# Predictions of a model fitted to DFT for known or invented materials (not simulated directly)

Formula	Symmetry	Theory	Remark	Result
YAs3N6	P2_1/m	ML-DFT (r2SCAN)	-	formation energy -0.14 eV/atom
Ba7H12Cl2	P-6	ML-rev-vdW-DF2	-	formation energy -0.93 eV/atom
amorphous SiO2/HfO2 with an oxide layer of 75% Rb and 25% P	-	ML-DFT (r2SCAN)	a learned potential made the glass; this method failed a lab check; the HfO2 is largely crystalline	threshold shift -1.677 V
CaSnxGe1−xO3 (x = 0.5)/CaSnO3 interface, strained to NdScO3 (001)	-	an ML model of a dielectric-dependent hybrid with spin–orbit coupling	this method failed a lab check	hole barrier from the first layer into the second 0.27 eV